Surrogate-model predictions

surrogate r2SCAN+rVV10 run on film of Mo3Ga(100) on CuSe2(010) finished: work of interfacial separation = 2.95 J/m^2
surrogate r2SCAN+rVV10 run on P63/mmc Ta2GaC(0001) on P2/c YTaO4(010) (remark: this method failed a lab check: work of separation) finished: work of interfacial separation = 1.57 J/m^2
surrogate r2SCAN+rVV10 run on Pm-3m TbMg(100) on Fm-3m SrTe(100) (remark: this method failed a lab check: work of separation) finished: work of interfacial separation = 0.91 J/m^2
surrogate r2SCAN+rVV10 run on film of Nb3B2(100) on SnO2(110) (remark: this method failed a lab check: work of separation) finished: work of interfacial separation = 3.2 J/m^2